Ba4Th2MnTl4S16 [No. 148] | ML-r2SCAN+rVV10 | electron effective mass m* 2.4 m_0
BaMgF4 [Cmc21], Cl on F's site | ML-r2SCAN with HSE06 band edges (remark: further charges may be stable) | (+1/0) level relative to the valence band maximum 1.9 eV
Zn3BeO4 [Pmn21], C on O's site | ML-r2SCAN with HSE06 band edges (remark: further charges may be stable) | (+1/0) level relative to the valence band maximum 1.7 eV
bismuth vanadium oxide (Bi9VO16) [No. 162] | ML-HSE06, on the structure from r2SCAN | high-frequency dielectric constant (HSE06) 5.8
Pd-Ag-Nd compound Pd8Ag2Nd [No. 12] | ML-r²SCAN (remark: 4f levels left out) | predicted band-gap energy 0.0 eV
CaSnO3/Ba0.5Pb0.5ZrO3 on SrTiO3(001) | an ML model of a dielectric-dependent hybrid with spin–orbit coupling (remark: this method failed a lab check) | CBO (Ba0.5Pb0.5ZrO3 relative to CaSnO3) 0.2 eV
Ni-Bi-Mo compound Ni8BiMo8 [No. 225] | ML-r²SCAN | predicted band-gap energy 0.0 eV
Er2NBr2 [No. 164] | ML-r2SCAN+rVV10 (remark: 4f levels left out) | predicted band-gap energy 0.0 eV